Surrogate-model predictions

crystal	system	method	result
m-HfO₂	Te_O–Hᵢ	ML-HSE06	binding energy (positive if they attract) (Te_O(0) + H_i(+1) → Te_O–H_i(+1)) 0.49 eV
4H-SiC	Pd_Si–Sb_C	surrogate HSE06	binding energy (positive if they attract) (Pd_Si(+1) + Sb_C(+2) → Pd_Si–Sb_C(+3)) 0.71 eV
sapphire (Al₂O₃)	Zr_Al–Naᵢ	ML-HSE06	binding energy (positive if they attract) (Zr_Al(+1) + Na_i(+1) → Zr_Al–Na_i(+2)) -0.3 eV